Estimates for ideal, clean interfaces

{"compound": "cubic MgAg (111) deposited on cubic Cu (111)", "method": "surrogate r²SCAN+rVV10", "work of separation [J m⁻²]": 2.37}
{"compound": "orthorhombic PdF4 (110) deposited on trigonal Ge2As2Te5 (0001)", "method": "surrogate r²SCAN+rVV10", "work of separation [J m⁻²]": 0.95}
{"compound": "Fm-3m VN(100) on P21212 Pd7Se4(100)", "method": "surrogate r²SCAN+rVV10", "work of separation [J m⁻²]": 1.6}
{"compound": "hexagonal Hf (0001) deposited on hexagonal SrAg5 (10-10)", "method": "surrogate r²SCAN+rVV10", "work of separation [J m⁻²]": 2.6}
{"compound": "monoclinic HfTe3 (001) deposited on orthorhombic FeAl3Si2 (001)", "method": "surrogate r²SCAN+rVV10", "work of separation [J m⁻²]": 1.04}
{"compound": "Pnma HfSi(210) on P4/nmm HfSiS(001)", "method": "surrogate r²SCAN+rVV10", "work of separation [J m⁻²]": 1.04}
{"compound": "P-6m2 WN(0001) on Fm-3m Al(111)", "method": "surrogate r²SCAN+rVV10", "work of separation [J m⁻²]": 5.4}
{"compound": "P212121 BaSiO3(001) on Pbam Ca2SnO4(010)", "method": "surrogate r²SCAN+rVV10", "work of separation [J m⁻²]": 1.53}